A fitted model's guesses for real and hypothetical materials.

When cubic Y₂AgAu (space group Fm-3m) is calculated with ML-r2SCAN, the plasma frequency is 4.88 eV.
When tetragonal Sr₂NiRuO₆ (space group I4/m) is calculated with ML-r2SCAN, the plasma frequency is 1.50 eV.
When orthorhombic Co₆Ga₅Ge (space group Cmmm) is calculated with ML-r2SCAN, the plasma frequency is 4.64 eV.
When Tb3Y2Ni3Ge6 (space group P-4m2) is calculated with ML-r2SCAN, the plasma frequency is 2.86 eV.
When orthorhombic MoZn₂ (space group Pnma) is calculated with ML-r2SCAN, the plasma frequency is 3.07 eV.
When orthorhombic YPtW (space group Pnma) is calculated with an ML model of the bands' velocities (r2SCAN, with PBEsol's spin-orbit correction), the plasma energy ħω_p (r2SCAN) is 3.04 eV.
We ran ML-r2SCAN on cubic bismuth iridate (space group Fd-3m) and found that its plasma frequency is 1.90 eV.
We ran ML-r2SCAN on rhombohedral Ta₉C₄ (space group R32) and found that its plasma frequency is 2.27 eV.
When La8Zn4Rh15Au5 (space group P-3m1) is calculated with ML-r2SCAN, the plasma frequency is 2.46 eV.
We ran ML-r2SCAN on orthorhombic CaLaPt (space group Amm2) and found that its plasma frequency is 2.81 eV.
We ran ML-r2SCAN on cubic RuRhAlGe (space group F-43m) and found that its plasma frequency is 4.12 eV.
We ran ML-r2SCAN on orthorhombic Nb₄SiC₂ (space group Cmcm) and found that its plasma frequency is 3.12 eV.
When In5Ga2Sn (space group I4/mcm) is calculated with ML-r2SCAN, the plasma frequency is 6.79 eV.
We ran ML-r2SCAN on triclinic Pd₃Cu₃Ge₈ (space group P1) and found that its plasma frequency is 4.08 eV.
When tetragonal InRuPdAl (space group P4mm) is calculated with ML-r2SCAN, the plasma frequency is 4.93 eV.
When orthorhombic Tb₃Y₃Th₃Pd₂ (space group Pmm2) is calculated with ML-r2SCAN, the plasma frequency is 2.22 eV.